Estimates, from a fitted model

For each compound: ML-estimated fundamental band gap [eV]; ML-estimated total thermal conductivity [W/(m K)]; ML-estimated melting temperature [K]
K2In2Sn3S10 | 2.24 1.38 1003
RbSe2IrO8 | 2.57 2.40 905
monoclinic BaLiB₂.₉₄Sb₀.₀₆S₆ [Cc] | 3.15 1.30 982
PbDy₂S₂.₄O₁.₆ | 2.22 1.42 1733
cubic rubidium sodium lanthanum chloride (Rb₂NaLaCl₆) [Fm3̄m] | 6.58 0.80 992
zirconium titanium sulfide (Zr₀.₈₄Ti₀.₁₆S₃) | 1.71 3.56 1450
Cd₄Ge₀.₉₂Si₀.₀₈S₆Co₀.₀₀₅ | 2.54 1.54 1305
nickel rhodium oxide (NiRh₂O₄) | 1.78 7.5 1713
orthorhombic lanthanum strontium silver sulfide (LaSrAgS₃) [Pnma] | 2.68 1.09 1538
Zr2Hg4Sb2I9 | 1.34 0.475 760
CsCaBr₀.₇₅Cl₂.₂₅ | 7.56 0.92 1069
Sn₃IO₅F | 2.73 3.21 1341
Ba₃Cu₂(BrO₂)₂ | 1.75 2.26 1459
ZnIn₄Sb₄Se | 0.45 3.40 972
Ca₃Ti₂O₅F₄ | 3.57 2.27 1556
Ag₆PS₄.₉₄O₀.₀₆Cl | 2.08 0.245 940
Ga2FeS3.1Se0.9 | 1.74 3.10 1350
potassium europium telluride (KEuTe₂) | 1.21 1.57 1284
calcium rhenium nickel oxide (Ca₂ReNiO₆) | 0.58 2.95 1719
cesium manganese selenide (Cs₂Mn₃Se₄) | 2.41 1.04 1361
Ni₂.₈₂Co₀.₁₈N₂O₈ | 3.12 3.42 1014
Tl₆Se₀.₆S₀.₄I₄ | 1.83 0.270 678
Pb₂.₂₅Ni₀.₇₅Sb₂S₇ | 1.14 0.67 912
monoclinic strontium samarium niobium oxide (Sr₂SmNbO₆) [P2₁/c] | 3.83 2.02 2570